# Properties predicted by machine learning (not simulated directly)

Mg₅BaP₄ (P-3m1) by ML-r2SCAN → effective mass of the hole polaron 0.59 m₀
Be₂BaAs₂C₂O₁₀ (P1) by ML-r2SCAN → effective mass of the hole polaron 17.1 m₀
FeHfSe (P21/c) by ML-r2SCAN → effective mass of the hole polaron 1.53 m₀
As₂Se₅ (arsenic pentaselenide) (P-1) by ML-r2SCAN → effective mass of the hole polaron 1.37 m₀